These calculated values have been blurred a little, so none is exact.

This section concerns As for Si in plane 2 (site 1, with 4 Si as neighbours) at a contact of amorphous Ti0.50Si0.50 on Si, sample 1, whose shift of the electron barrier in approximate r2SCAN (VASP, relaxed) is -0.1 eV.
What does approximate LDA (Quantum ESPRESSO, on a learned potential's structure) give for the segregation energy per defect of a Σ3(112) boundary in molybdenum containing an interstitial carbon impurity at site 1? -1.9 eV.
Estimated free energy of segregation to grain boundaries for the Co impurity in W at T = 900 K (approximate r²SCAN): -1.2 eV.
For the top of the highest hop in which the guest moves for diffusion of the Ni_Ta-V_Ta complex in rock-salt TaC (Fm-3m), the approximate r²SCAN value is 0.61 eV.
Our approximate r2SCAN+rVV10 with HSE06 band edges estimate of the conduction offset (film less substrate) for P63/mmc MoTe2(0001) on R-3m CdCN2(11-20) is about -2.3 eV.
The approximate HSE functional places the binding energy (positive if they attract) (between neutral defects) for In on Ga's site next to Si on Ga's site in beta-Ga2O3 (C2/m) at -0.37 eV.
Property: partition energy (inside Si less inside Si0.75Ge0.25); system: the Si/Si0.75Ge0.25(001) heterostructure with S replacing an interfacial Ge or Si atom (1.66×10¹⁴/cm²) (remark: the alloy is an ordered stand-in); approximate HSE value: about -0.04 eV.
Based on approximate r²SCAN, the partition energy (inside Ge less inside Si) for zinc substituted for germanium or silicon at the interface of Ge grown on Si(110) (1.59×10¹⁴/cm²) is estimated at about -1.1 eV.
With exchange and correlation described by approximate r2SCAN+rVV10 with HSE06 band edges, the electron barrier for a Cu(110) contact to 1L MoSe2 (remark: this method failed a lab check: a barrier's change between two contacts, against spectra) is about 0.72 eV.
The value we adopt for the approximate r2SCAN+rVV10 with HSE06 band edges hole barrier from the lower sheet into the upper of Bi2Te2Se on WSi2N4 (remark: this method failed a lab check: barrier for holes) is -0.27 eV.
If approximate r²SCAN is used for La interstitial migration in ordered zinc-blende InGaAs2 (P-4m2, charge state +3), the resulting migration barrier (within the (0 0 1) plane) is 0.62 eV.
Within the approximate r²SCAN approximation, the energy relative to the main interface site (in place of Ge, in the first atomic layer of Ge) for GaAs on Ge(110) with Te incorporated on Ge sites at the interface (1.46×10¹⁴/cm²) takes the value -0.04 eV.
Approximate r2SCAN with HSE06 band edges predicts the hole barrier for the interface between MoSi2 and Si(110), with Ag segregation (remark: this method failed its lab check) to be 0.7 eV.
